{"compound": "LiBiSe2", "space_group": "Fd-3m", "method": "ML-r2SCAN", "remark": "without LO-TO splitting", "maximum zone-center phonon frequency (no LO-TO splitting) [1/cm]": 213}
{"compound": "SrPt", "space_group": "Fm-3m", "method": "ML-HSE06", "remark": "without LO-TO splitting", "maximum zone-center phonon frequency (no LO-TO splitting) [1/cm]": 106}
{"compound": "TiTaS4", "space_group": "C2/m", "method": "ML-r2SCAN+rVV10", "remark": "without LO-TO splitting", "maximum zone-center phonon frequency (no LO-TO splitting) [1/cm]": 392}
{"compound": "YScTe3", "space_group": "Fddd", "method": "ML-r2SCAN+rVV10", "remark": "without LO-TO splitting", "maximum zone-center phonon frequency (no LO-TO splitting) [1/cm]": 237}
{"compound": "Ca5Al2Si3O14", "space_group": "C2/c", "method": "ML-r2SCAN", "remark": "without LO-TO splitting", "maximum zone-center phonon frequency (no LO-TO splitting) [1/cm]": 1047}
{"compound": "CeTh7O16", "space_group": "P3121", "method": "ML-r2SCAN+rVV10", "remark": "without LO-TO splitting", "maximum zone-center phonon frequency (no LO-TO splitting) [1/cm]": 596}
{"compound": "Y2Zr6Cu2GeO20", "space_group": "C2/c", "method": "ML-r2SCAN", "remark": "without LO-TO splitting", "maximum zone-center phonon frequency (no LO-TO splitting) [1/cm]": 765}
{"compound": "CaMn4Ru8", "space_group": "I4/mmm", "method": "ML-r2SCAN", "remark": "without LO-TO splitting", "maximum zone-center phonon frequency (no LO-TO splitting) [1/cm]": 290}
{"compound": "CsBa2SnTe4Cl", "space_group": "I4/mcm", "method": "ML-r2SCAN+rVV10", "remark": "without LO-TO splitting", "maximum zone-center phonon frequency (no LO-TO splitting) [1/cm]": 206}
{"compound": "Mg8V5O16", "space_group": "P1", "method": "ML-PBEsol+U", "remark": "without LO-TO splitting", "maximum zone-center phonon frequency (no LO-TO splitting) [1/cm]": 667}
{"compound": "Rb2AgVS4", "space_group": "Fddd", "method": "ML-r2SCAN+rVV10", "remark": "without LO-TO splitting", "maximum zone-center phonon frequency (no LO-TO splitting) [1/cm]": 478}
{"compound": "CdGa2TeSe3", "space_group": "P3121", "method": "ML-HSEsol", "remark": "without LO-TO splitting", "maximum zone-center phonon frequency (no LO-TO splitting) [1/cm]": 254}
{"compound": "Ba2GeSiN4", "space_group": "I-4", "method": "ML-r2SCAN", "remark": "without LO-TO splitting", "maximum zone-center phonon frequency (no LO-TO splitting) [1/cm]": 852}
{"compound": "Na2Mn2CrO6", "space_group": "C2", "method": "ML-r2SCAN+U", "remark": "without LO-TO splitting", "maximum zone-center phonon frequency (no LO-TO splitting) [1/cm]": 615}
{"compound": "BaCu3F9", "space_group": "Amm2", "method": "ML-r2SCAN", "remark": "without LO-TO splitting", "maximum zone-center phonon frequency (no LO-TO splitting) [1/cm]": 531}
{"compound": "Mn3Zn", "space_group": "I-4", "method": "ML-r2SCAN", "remark": "without LO-TO splitting", "maximum zone-center phonon frequency (no LO-TO splitting) [1/cm]": 252}
{"compound": "Sr2TiO4", "space_group": "P21/c", "method": "ML-r2SCAN", "remark": "without LO-TO splitting", "maximum zone-center phonon frequency (no LO-TO splitting) [1/cm]": 808}
{"compound": "RbK(ClO4)2", "space_group": "R-3m", "method": "ML-r2SCANh", "remark": "without LO-TO splitting", "maximum zone-center phonon frequency (no LO-TO splitting) [1/cm]": 1180}
{"compound": "YTi3Ag2O3F11", "space_group": "P21", "method": "ML-r2SCANh", "remark": "without LO-TO splitting", "maximum zone-center phonon frequency (no LO-TO splitting) [1/cm]": 867}
{"compound": "Y2HfO5", "space_group": "P-1", "method": "ML-PBE0", "remark": "without LO-TO splitting", "maximum zone-center phonon frequency (no LO-TO splitting) [1/cm]": 743}
{"compound": "Cs3Sc2In2P11", "space_group": "I-42d", "method": "ML-r2SCAN", "remark": "without LO-TO splitting", "maximum zone-center phonon frequency (no LO-TO splitting) [1/cm]": 465}
{"compound": "MgBeTe2", "space_group": "Pmn21", "method": "ML-r2SCAN+rVV10", "remark": "without LO-TO splitting", "maximum zone-center phonon frequency (no LO-TO splitting) [1/cm]": 467}
{"compound": "MnCr2O8", "space_group": "P-1", "method": "ML-r2SCAN+U", "remark": "without LO-TO splitting", "maximum zone-center phonon frequency (no LO-TO splitting) [1/cm]": 1047}
{"compound": "SbV3S10", "space_group": "P4/n", "method": "ML-r2SCAN+rVV10", "remark": "without LO-TO splitting", "maximum zone-center phonon frequency (no LO-TO splitting) [1/cm]": 530}
{"compound": "CaMnF4", "space_group": "P4/nbm", "method": "ML-r2SCAN+U", "remark": "without LO-TO splitting", "maximum zone-center phonon frequency (no LO-TO splitting) [1/cm]": 442}
{"compound": "Be2GaO2(FeO3)", "space_group": "Imma", "method": "ML-r2SCAN", "remark": "without LO-TO splitting", "maximum zone-center phonon frequency (no LO-TO splitting) [1/cm]": 914}
{"compound": "Lu5Ru2O12", "space_group": "C2/m", "method": "ML-r2SCAN", "remark": "without LO-TO splitting", "maximum zone-center phonon frequency (no LO-TO splitting) [1/cm]": 746}
{"compound": "SrHfVO5", "space_group": "Pbam", "method": "ML-r2SCAN+U", "remark": "without LO-TO splitting", "maximum zone-center phonon frequency (no LO-TO splitting) [1/cm]": 863}
{"compound": "Y4SnTe4", "space_group": "C2/m", "method": "ML-r2SCAN+rVV10", "remark": "without LO-TO splitting", "maximum zone-center phonon frequency (no LO-TO splitting) [1/cm]": 185}
{"compound": "CaAu3Ga7", "space_group": "Fm-3m", "method": "ML-r2SCAN", "remark": "without LO-TO splitting", "maximum zone-center phonon frequency (no LO-TO splitting) [1/cm]": 207}
{"compound": "MgCN3H6I3", "space_group": "Cc", "method": "ML-r2SCAN+rVV10", "remark": "without LO-TO splitting", "maximum zone-center phonon frequency (no LO-TO splitting) [1/cm]": 3667}
{"compound": "Ti5In3Mo18S26", "space_group": "P-1", "method": "ML-r2SCAN", "remark": "without LO-TO splitting", "maximum zone-center phonon frequency (no LO-TO splitting) [1/cm]": 423}